Machine-learning estimates, not calculations

{"compound": "o-HfO2", "space_group": "Pca21", "system": "Se on O's site next to a vacancy of O", "method": "surrogate HSE06", "fixed-charge binding energy for Se_O(0) + v_O(0) → Se_O–v_O(0) [eV]": 0.6}